Surrogate-model predictions

| Compound | Symmetry | Case | Method | Pair binding energy at total charge 0 [eV] |
|---|---|---|---|---|
| monoclinic HfO2 | P21/c | substitutional Li on the Hf site and Be substituting for Hf side by side | ML-estimated HSE06 | 1.58 |